Output of a DFT surrogate for real and hypothetical materials

Calculations on Th3Ni3Sb4 (I-43d, cubic) with ML-r2SCAN meta-GGA yield a largest longitudinal e of 0.65 C/m². Calculations on MgTaVRhIr2Sb3 (Cm, monoclinic) with ML-r2SCAN meta-GGA yield a largest longitudinal e of 0.81 C/m². With ML-r2SCAN+rVV10 and r2SCAN, we obtain for ordered W0.5Mo1.5SeO3 (P-6m2, hexagonal) a largest longitudinal e of 0.08 C/m². Calculations on BaPdFeF7 (Cc) with ML-r2SCAN+U and HSE06 yield a largest longitudinal e of 0.23 C/m². Calculations on Al7CdAg7S15 (I-42d) with ML-r2SCAN meta-GGA yield a largest longitudinal e of 0.29 C/m². Calculations on Ni3SiO5 (P21, monoclinic) with ML-r2SCAN meta-GGA yield a largest longitudinal e of 0.29 C/m². Calculations on ordered Mg0.5Zn0.5Se (Pmn21, orthorhombic) with ML-r2SCAN+rVV10 and r2SCAN yield a largest longitudinal e of 0.23 C/m². With ML-r2SCAN+U and HSE06, we obtain for K2TaSbO6 (R3, rhombohedral) a largest longitudinal e of 0.33 C/m². With ML-r2SCAN meta-GGA, we obtain for K2Ni2O3 (I213, cubic) a largest longitudinal e of 0.06 C/m². With ML-r2SCAN meta-GGA, we obtain for CaLaGaO4 (I4mm, tetragonal) a largest longitudinal e of 1.95 C/m². With ML-r2SCAN meta-GGA, we obtain for BaCr4In3Ag3S13 (P4mm, tetragonal) a largest longitudinal e of 0.30 C/m². Calculations on RaSrAg2S2F2 (P4mm) with ML-r2SCAN meta-GGA yield a largest longitudinal e of 0.23 C/m². Calculations on AlCd3AgTe3S2 (Cc) with ML-r2SCAN meta-GGA yield a largest longitudinal e of 0.22 C/m². With ML-r2SCAN+rVV10 and r2SCAN, we obtain for sulvanite-type copper vanadium selenide a largest longitudinal e of 0.15 C/m². With ML-r2SCAN meta-GGA, we obtain for silver metagermanate (Cc, monoclinic) a largest longitudinal e of 0.60 C/m². With ML-r2SCAN meta-GGA, we obtain for TiMnCoSi (F-43m) a largest longitudinal e of 0.75 C/m². With ML-r2SCAN+U+rVV10 and HSE06, we obtain for AsMoSe2S2 (P-6m2) a largest longitudinal e of 0.12 C/m². Calculations on CdMg2S3 (Cc, monoclinic) with ML-r2SCAN meta-GGA yield a largest longitudinal e of 0.34 C/m². With ML-r2SCAN+rVV10 and r2SCAN, we obtain for ordered Mg0.5Zn0.5Te (P3m1, trigonal) a largest longitudinal e of 0.16 C/m². With ML-r2SCAN+rVV10 and r2SCAN, we obtain for SrZnTe2 (R3m, rhombohedral) a largest longitudinal e of 0.40 C/m². With ML-r2SCAN+rVV10 and r2SCAN, we obtain for LiSnBr3 (Cmc21, orthorhombic) a largest longitudinal e of 0.44 C/m². With ML-r2SCAN+rVV10 and r2SCAN, we obtain for Ba4SbPO (I4mm, tetragonal) a largest longitudinal e of 0.34 C/m². With ML-r2SCAN+rVV10 and r2SCAN, we obtain for Sr2BeAs2 (Cmc21, orthorhombic) a largest longitudinal e of 0.44 C/m². With ML-r2SCAN meta-GGA, we obtain for AgSbSeS (R3m, rhombohedral) a largest longitudinal e of 0.53 C/m². Calculations on CrO3 (Pc) with ML-r2SCAN meta-GGA yield a largest longitudinal e of 0.63 C/m². Calculations on Sr4SbAsS (I4mm, tetragonal) with ML-r2SCAN+rVV10 and r2SCAN yield a largest longitudinal e of 0.33 C/m². With ML-r2SCAN meta-GGA, we obtain for Ag2GeS3 (Cc) a largest longitudinal e of 0.40 C/m². With ML-r2SCAN meta-GGA, we obtain for K2RbHfSi2I3O18 (P6322) a largest longitudinal e of 0.05 C/m². With ML-r2SCAN+rVV10 and r2SCAN, we obtain for CdGa2Se4 (I-42m) a largest longitudinal e of 0.18 C/m². Calculations on magnesium selenide (F-43m, cubic) with ML-r2SCAN+rVV10 and r2SCAN yield a largest longitudinal e of 0.29 C/m². Calculations on AgInCr4S8 (F-43m, cubic) with ML-r2SCAN and PBEsol+U yield a largest longitudinal e of 0.10 C/m². With ML-r2SCAN+rVV10 and r2SCAN, we obtain for ordered BaSr0.5Ca0.5MgSb2 (Cmc21, orthorhombic) a largest longitudinal e of 0.56 C/m².